| Crystal | Space group | Theory | R at λ = 650 nm [%] |
|---|---|---|---|
| MgCu3 | I4/mmm | ML-r2SCAN | 89 |
| zirconium rhenium antimonide (Zr$_{10}$ReSb$_{5}$) | I422 | ML-r2SCAN | 51 |
| ZnIn2Al9 | R-3m | ML-r2SCAN | 89 |
| Y2MgHf | P4/mmm | ML-r2SCAN | 57 |
| ZnAl$_{3}$ intermetallic | Pm-3m | ML-r2SCAN | 80 |
| Y$_{6}$InGa$_{5}$ intermetallic | Immm | ML-r2SCAN | 62 |
| LuHfNi2C8 | F-43m | ML-r2SCAN | 43 |
| silver platinum arsenide (AgPtAs$_{4}$) | C2/m | ML-r²SCAN+rVV10 | 55 |
| Pd$_{2}$Zn$_{13}$ intermetallic | C2/m | ML-r2SCAN | 71 |
| La$_{3}$ScGa$_{6}$CuPt$_{6}$ | P3m1 | ML-r2SCAN | 57 |
| vanadium ruthenium germanide (V$_{5}$RuGe$_{2}$) | P-4m2 | ML-r2SCAN | 63 |
| MgRh$_{2}$Pt intermetallic | Imma | ML-r2SCAN | 77 |
| La$_{4}$V$_{2}$Zn$_{2}$AuO | P-6 | ML-r2SCAN | 58 |
| lanthanum scandium nitride (La$_{3}$ScN) | Pm-3m | ML-r2SCAN | 63 |
| Ca$_{3}$Pt$_{8}$Ga intermetallic | R3m | ML-r2SCAN | 55 |
| Y$_{6}$SbTe$_{5}$ | C2/m | ML-r²SCAN+rVV10 | 22 |
| V4Nb3Mo4 | C2/m | ML-r2SCAN | 62 |
| ZrPtZnAl intermetallic | P1 | ML-r2SCAN | 54 |
| AuPtGa3 | C2/m | ML-r2SCAN | 66 |
| strontium cadmium cobalt arsenide (Sr$_{3}$Cd$_{2}$CoAs$_{5}$) | I4/mcm | ML-r²SCAN+rVV10 | 35 |
| ScZr$_{2}$Ni intermetallic | Imm2 | ML-r2SCAN | 59 |
| MnTi4In3 | R-3m | ML-r2SCAN | 52 |
| V$_{5}$Ru$_{3}$ intermetallic | Cmmm | ML-r2SCAN | 62 |
| Pt2Rh2Ga | P-3m1 | ML-r2SCAN | 70 |